Rough figures, taken from calculations and perturbed at random

formula & space group & system & method & remark & result \\
\hline
monoclinic hafnium(IV) oxide & - & Si–La defect pair (SiHf–LaHf) & approximate hybrid DFT (HSE06) & - & complex binding energy (neutral pair from neutral constituents, positive means attraction) 1.49 eV \\
theta-aluminum(III) oxide & - & vacancy–Hf defect pair (VO–HfAl) & approximate hybrid DFT (HSE06) & Hf_Al–v_O(+3) has rearranged away from the named sites & complex binding energy (($\mathrm{Hf_{Al}}$–$\mathrm{V_{O}}$) (q = +3) from $\mathrm{Hf_{Al}}$ (q = +1) + $\mathrm{V_{O}}$ (q = +2), positive means attraction) -0.95 eV \\
2H-MoS2 & P63/mmc & Cl on S's site next to Re on Mo's site & approximate hybrid DFT (HSE06) & the donor level of Re_Mo is probably too deep & complex binding energy (($\mathrm{Cl_{S}}$–$\mathrm{Re_{Mo}}$) (q = 0) from $\mathrm{Cl_{S}}$ (q = 0) + $\mathrm{Re_{Mo}}$ (q = 0), positive means attraction) 0.84 eV \\
cubic Y2O3 & Ia-3 & Ca on Y's site next to a vacancy of Y & approximate hybrid DFT (HSE06) & Ca_Y–v_Y(+2) can rearrange into a lower defect; the host may rearrange around Ca_Y–v_Y(+2); the host may rearrange around v_Y(+2); a lower state of v_Y(+2) may be missing & complex binding energy (($\mathrm{Ca_{Y}}$–$\mathrm{V_{Y}}$) (q = +2) from $\mathrm{Ca_{Y}}$ (q = 0) + $\mathrm{V_{Y}}$ (q = +2), positive means attraction) 0.54 eV \\